# Predictions of a model fitted to DFT (not calculations)

Formula  Space group  Functional  Static dielectric constant κ
NiLaSb  F-43m  ML-r2SCAN  25.0
ZrLi2K2S4  C2/m  ML-r2SCAN  19.4
CsRa3RuO6  R-3c  ML-r2SCAN and HSE06  16.7
HfZn4Ge2Se6S6  P3m1  ML-r2SCAN and r2SCAN+rVV10  11.3
InLiF4  I4_1/a  ML-r2SCAN  8.6
La3YS6  P21/m  ML-r2SCAN and r2SCAN+rVV10  16.0
Zn2WO4  C2/m  ML-r2SCANh  20.5
CrTlLiO4  P6_3  ML-r2SCAN  11.8
Zr6P4Pb2O23  I4_1/acd  ML-r2SCANh  20.4
ordered Cs0.25Rb0.75I  Cmmm  ML-r2SCAN and r2SCAN+rVV10  5.01
Ca2NiGe2O7  P-421m  ML-r2SCAN  11.1
ordered CdSb0.5As0.5  P2_12_12_1  ML-HSEsol  26.4